Surrogate-model predictions

Compound; Method; Remark; Interfacial work of separation [J/m2]
R-3m NaHF2(01-12) on P-4m2 InGaP2(100) [zincblende (110)]; ML-predicted r2SCAN+rVV10; -; 0.39
trigonal MgBr2(0001) with a cubic PdCu3(100) overlayer; ML-predicted r2SCAN+rVV10; this method failed a lab check: work of separation; 0.35
hexagonal Ta3AlC2(0001) with a cubic LaRu2(111) overlayer; ML-predicted r2SCAN+rVV10; -; 3.36
trigonal SrMg2As2(10-11) with a hexagonal Cr2AlC(0001) overlayer; ML-predicted r2SCAN+rVV10; this method failed a lab check: work of separation; 1.83